All values below are estimates from a machine-learned model of what the named method would give, not calculations or measurements. Some random noise has been added.

ML-HSE06 | the first-neighbour pair formed by substitutional Mo on the Ga site and the Co_i defect in wurtzite GaN | neutral-state binding energy | 1.6 eV
Note that the ML-HSE06 pair binding energy (neutral charge states, negative if unbound) for an extra Li atom between lattice sites and B occupying one Ge site on neighbouring sites in SiGe, ordered as zinc blende (the real alloy is random) is 1.39 eV.
In ML-HSE06, the sequential binding energy (energy with which the preformed neutral cluster holds one further neutral interstitial) associated with Si containing a single Ni interstitial attached to a monovacancy with two S substituted in its first shell is 2.2 eV.
Method: ML-r2SCAN; property: relaxed separation work (lower of the values for leaving the impurity on the film or on the substrate); structure: the interface between Ag(111) and LaAlO3(10-14) (rhombohedral perovskite structure) containing H at a coverage of 1.00 ML (remark: not checked against measurements); value: about 0.5 J/m².
If you need the segregation energy for substitutional Ga on the Si site placed at the Zr3Cu4Si2-on-Si(110) interface (remark: an idealized interface), ML-r2SCAN gives -0.7 eV.
The predicted interfacial segregation energy (energy at the preferred interface site, taking the semiconductor interior as zero) for Cu at an interstitial site at the plane of contact between NbCr2 (relaxed from COD 1524739) and Si(001) (remark: an idealized interface), using ML-r2SCAN, is -1.7 eV.
With exchange and correlation described by ML-HSE06, the neutral-pair binding energy (positive when the pair is more stable than its separate neutral parts) for a complex of the C_i defect and interstitial Ti at nearest-neighbour separation in hafnon, HfSiO4 is 4.42 eV.
The ML-HSE06 value of the pair binding strength (energy by which the neutral pair lies below its separate neutral constituents) for SiGe, ordered as zinc blende (the real alloy is random) with the Ga_Si substitutional defect sitting right next to one vanadium atom in an interstitial position is 1.7 eV.
Based on ML-r2SCAN, the interfacial dopant segregation energy for a single Hf interstitial in the interfacial region of ScGe (CrB type)/Si(110) (remark: an idealized interface) is estimated at -2.8 eV.
Density functional theory with ML-r2SCAN puts the segregation energy (best interface site versus semiconductor bulk, negative values favour pile-up) for interstitial B at an interface site in the amorphous Al2Ti2O7/Si(001) stack (remark: an idealized interface; a learned potential made the glass) at -2.5 eV.
For the binding energy (energy released when two neutral defects form a neutral pair) of an extra Au atom between lattice sites adjacent to the Pd_i defect in wurtzite ZnO, ML-HSE06 yields 1.81 eV.
The ML-r2SCAN+rVV10 functional places the relaxed film-substrate work of separation for an interface holding 5.7e14 N atoms per square centimetre between W(110) and Ta2C(01-11) (anti-CdI2 structure) (remark: this method has passed no lab check, and failed one on pairs that react) at 4.1 J/m².
ML-r2SCAN | the TiN(001)/C-ended ζ-Fe2N-type W2C(110) interface after the addition of 3.8e14 B atoms per square centimetre (remark: not checked against measurements) | relaxed work of separation (impurity left on the energetically preferred surface) | 1.53 J/m²
The ML-HSE06 result for the pair binding energy of the nearest-neighbour pair of C substituting for Ge and the Cd-on-Ge substitution in SiGe (remark: all defects neutral) is 0.1 eV.
For the interstitial trapping energy (energy before capture minus energy after, neutral charge states throughout) for a single S interstitial held at the InV cluster in silicon, the ML-HSE06 value is about 4.66 eV.
